Learned estimates of DFT results for possibly hypothetical materials (not simulated directly)

- magnesium silicon nitride (10-11) (P63/mmc, hexagonal): ML-r²SCAN ionization potential 4.19 eV
- Nb4AlC2P (P-6m2), (0001) surface: ML-r²SCAN surface energy 2.21 J/m²
- In0.1875Al0.625Ga0.1875As/Al0.375Ga0.625As0.625Sb0.375 heterostructure, pseudomorphic on In0.3125Al0.6875P(001): ML-HSE06 + SOC (remark: this method failed a lab check) electron barrier from the first layer into the second 0.06 eV
- Zn7MgO8 (Cm, monoclinic), Al on the Zn site: ML-DD-RSH-CAM (remark: further charges may be stable) transition level above valence band (+1/0) 4.30 eV
- SrZn2(AsO4)2 (P21/c), N on O's site: ML-DD-RSH-CAM (remark: further charges may be stable) transition level above valence band (0/-1) 5.00 eV
- In5As3S3 (Pmm2), (100) surface: ML-r²SCAN surface energy 0.52 J/m²
- SrMnAs2O7 (P21/c): ML-HSE06 estimated band gap 3.76 eV
- IrPr2KO6 (010) (P21/c, monoclinic), from the bulk band edges: ML-HSE06 (remark: 4f levels left out) ionization potential 4.87 eV
- bilayer of LuHCl: ML-r2SCAN+rVV10 (remark: this method failed a lab check) work of separation 0.236 J/m²
- GaIn3TeSe4S3 (Pmm2, orthorhombic), evaluated at temperature T = 300 K: ML-r2SCAN+rVV10 isotopically pure lattice thermal conductivity 2.42 W/(m K)
- a-Ga0.8Al0.2O0.629N0.581: ML-r2SCAN with HSE06's shift (remark: a learned potential made the glass; this method failed a lab check) estimated Tauc gap 2.89 eV
- AlGaGeSiSe2 (R-3m, rhombohedral): ML-r2SCAN+rVV10 hole mass 0.40 m_e
- Pd2As on AlN(0001): ML-r2SCAN with HSE06 band edges (remark: this method failed a lab check) electron barrier 2.50 eV
- BeTe(110)–TiB2 interface: ML-r2SCAN with HSE06 band edges (remark: this method failed a lab check) electron barrier 1.47 eV
- a-Ta30As45Te25: ML-r2SCAN+rVV10 (remark: a learned potential made the glass) Young's modulus 49.8 GPa
- Ga2K3Cl9 (P-3m1, trigonal): ML-r²SCAN hole mass 2.04 m_e
- 4M-yttrium fluoroselenide, Sn on the Y site: ML-HSE06 (remark: further charges may be stable) transition level above valence band (+1/0) 1.16 eV
- ThLiS2 (P63/mmc, hexagonal): ML-HSE06 estimated band gap 0.00 eV
- In0.25Ga0.75Sb/InAs0.75Sb0.25 heterostructure, pseudomorphic on GaSb(001): ML-HSE06 + SOC (remark: this method failed a lab check) electron barrier from the first layer into the second -0.73 eV
- Ni4MgO5 (110) (Pnnm, orthorhombic): ML-r2SCAN+U ionization potential 5.04 eV
- β-In0.25Ga1.75O3/β-Al0.5In0.5GaO3 heterostructure, pseudomorphic on β-Al0.5Ga1.5O3(−201): an ML model of a dielectric-dependent hybrid + SOC (remark: this method failed a lab check) hole barrier from the first layer into the second -0.27 eV
- a-Fe59C11S30: ML-r²SCAN (remark: a learned potential made the glass) formation energy -0.04 eV/atom
- Ni2Cu3Ge4 (Pmmn, orthorhombic): ML-r²SCAN formation energy -0.06 eV per atom
- bcc tungsten, Sn as a dilute alloying solute: ML-r²SCAN heat of solution from its element 1.84 eV